crystal & space group & theory & elastic modulus c$_{66}$ [GPa] \\
\hline
YTe$_2$ & P4/nmm & ML-r2SCAN+rVV10 & 38.5 \\
KAs$_4$N$_7$ & Pnma & ML-r²SCAN & 47.3 \\
Hf$_2$RuAg & P4/mmm & ML-r²SCAN & 53.9 \\
Cd$_2$BeTe$_3$ & P4$_2$/mnm & ML-r²SCAN & 18.4 \\
Mn$_6$Al$_2$N & P4/mmm & ML-r²SCAN & 69.2 \\
Sr$_2$CoS$_2$ & Ibam & ML-r²SCAN & 27.9 \\
ErZn$_2$GeN & Cmme & ML-r²SCAN & 49.6 \\
CaNi4B4 & P42/nmc & ML-r²SCAN & 97.4 \\
Sr$_2$AuZn & P4/mmm & ML-r²SCAN & 18.9 \\
Lu$_2$Bi$_4$O$_9$ & P$\bar{1}$ & ML-r²SCAN & 32.7 \\
NiAu2Ga6 & Immm & ML-r²SCAN & 28.6 \\
Ca$_2$OAl$_3$Ga$_4$ & P$\bar{4}$m2 & ML-r²SCAN & 32.5 \\
La$_2$Os$_4$Ge$_3$In & P4mm & ML-r²SCAN & 85.1 \\
GdHfGe & P4/nmm & ML-r²SCAN & 87.4 \\
HfRbSe2 & I-4m2, #119 & ML-r2SCAN+rVV10 & 29.3 \\
MnGaMoO$_6$ & P4$_2$nm & ML-r2SCAN+U & 227.9 \\